Estimated by a model fitted to DFT

monoclinic Ga2O3, complex of a fluorine dopant on an oxygen site and a tellurium dopant on an oxygen site by ML-HSE06 hybrid DFT => binding energy (positive if they attract) (between neutral defects) 0.3 eV